Surrogate-model predictions

alpha-quartz SiO2 in P3221, nearest-neighbour configuration of Al on the Si sublattice and N on the O sublattice
functional: ML-HSE06
binding energy for all-neutral constituents: 1.55 eV

zinc-blende InP, one Cu atom in an interstitial position as a nearest neighbour of Li on the In sublattice
functional: ML-estimated HSE06
E_B (neutral): 2.02 eV